Surrogate-model predictions

{"compound": "film of TiAl (101) on Mg-ended MgB₂ (0001)", "method": "ML-r2SCAN+rVV10", "remark": "this method has passed no lab check, and failed one on pairs that react", "work of separation [J m⁻²]": 2.4}